According to ML-r2SCAN, Pd6Sn2P (P-62m) has a highest plasma frequency of 4.43 eV.
According to ML-r2SCAN, Li3Mg4Al3Zn3Rh4 (Pmmm) has a highest plasma frequency of 5.60 eV.
According to ML-r2SCAN, Pd2Mg3Au2 (C2/m) has a highest plasma frequency of 7.08 eV.
According to ML-r2SCAN, monoclinic GaIr2Ba4 (C2/m, #12) has a highest plasma frequency of 2.62 eV.
At the ML-r2SCAN level, tetragonal BiSnTa6Sb (P4, #75) shows a highest plasma frequency of 3.09 eV.
At the ML-r2SCAN level, tetragonal Mo3Au4CaSr2 (P-4m2, #115) shows a highest plasma frequency of 3.15 eV.
At the ML-r2SCAN level, tetragonal ZnNbZr2La4 (I41/a, #88) shows a highest plasma frequency of 3.09 eV.
At the ML-r2SCAN level, monoclinic Sn2Co4Sr3 (C2/m, #12) shows a highest plasma frequency of 3.36 eV.
According to ML-r2SCAN, VPdZn (Pnma) has a highest plasma frequency of 3.38 eV.
According to ML-r2SCAN, MnTi4Se8 (C2/m) has a highest plasma frequency of 2.14 eV.
According to ML-r2SCAN, triclinic Ni6InCr3Ta8Hf2 (P1, #1) has a highest plasma frequency of 2.29 eV.
At the ML-r2SCAN+U+rVV10 level, Cu3BrC3 (P63/m) shows a highest plasma frequency of 3.92 eV.
At the ML-r2SCAN level, orthorhombic InNi2Ca8 (Imm2, #44) shows a highest plasma frequency of 2.53 eV.
According to ML-r2SCAN, tetragonal AlMn6Ge (P4/mmm, #123) has a highest plasma frequency of 3.45 eV.
According to ML-r2SCAN, hexagonal Ir4Ag3K7 (P63mc, #186) has a highest plasma frequency of 2.04 eV.
According to ML-r2SCAN, tetragonal InZrSc6 (P4/mmm, #123) has a highest plasma frequency of 1.97 eV.